About these data: all values are estimated by a machine-learned model of the named method and are neither calculated nor measured. Some random noise has been added.

The entry for Cr(110) in contact with A-type sesquioxide-type La2O3(0001) across an interface containing 4.7 atoms of S per square nanometre (remark: not checked against measurements) records the surrogate r2SCAN relaxed work of adhesion as 0.8 J/m2.
The surrogate HSE06 prediction for the binding energy (drop in energy from two distant neutral defects to one neutral pair) of the nearest-neighbour pair of Sn on the Si sublattice and In on the Si sublattice in SiGe is 0.3 eV.
The interfacial work of separation (both surfaces relaxed, impurity retained by the one that binds it more strongly) that surrogate r2SCAN+rVV10 assigns to the Pd(001)-on-cubic perovskite-type SrMoO3(110) interface carrying 5.6e14 atoms/cm² of B (remark: this method has passed no lab check, and failed one on pairs that react) is 1.8 J/m².
With surrogate r2SCAN, the interfacial segregation energy (energy at the preferred interface site, taking the semiconductor interior as zero) for one B atom in place of a host Si atom at the interface of Si(111) with an overlayer of CoSi (remark: an idealized interface) is about -0.84 eV.
Applied to the first-neighbour pair formed by an interstitial Hf atom and F at a site normally held by O in hafnon, HfSiO4, surrogate HSE06 gives the binding energy (energy released when two neutral defects form a neutral pair) as about -0.9 eV.
For Pt substituting for Zn next to one La atom in place of a host Zn atom in ZnTe, the pair dissociation energy (energy needed to split the neutral pair into isolated neutral defects) expected from surrogate HSE06 is 1.3 eV.
We consider Nb2O5(111) (B-type pentoxide structure) coated with Pt(111), with F at a coverage of 0.20 ML at the boundary (remark: not checked against measurements), for which the surrogate r2SCAN interfacial work of separation (both surfaces relaxed, impurity retained by the one that binds it more strongly) is 0.6 J/m2.
Q: What is the surrogate r2SCAN segregation energy per atom (most stable interface position minus a position inside the semiconductor) for Ge at a site normally held by Si at the interface of NiSi2 (fluorite type) on Si(110) (remark: an idealized interface)? A: about 0.3 eV.
Going by surrogate HSE06, the interstitial-to-cluster binding energy for an interstitial Ag atom trapped by the As3V cluster in Si (remark: all defects neutral) should be 3.77 eV.
